ML-r2SCAN+rVV10 shifted to the HSE06 gap predicts that C11H13Nb2O5PZn in P2_1, No. 4 has a 589 nm absorption coefficient due to k-conserving transitions of 0 per μm.